| compound | symmetry | theory | predicted Eg [eV] |
|---|---|---|---|
| monoclinic Ag1 Bi1 Br4 | P2/m | ML-r2SCAN+rVV10 | 1.9 |
| orthorhombic Cu1 F2 Mn1 O2 | Cmmm | ML-r2SCAN+U | 0.1 |